## MnN$_{2}$TeO$_{8}$ in Cmmm
ML-r²SCAN+U results
effective mass of electrons along the crystallographic c axis: 1.92 mₑ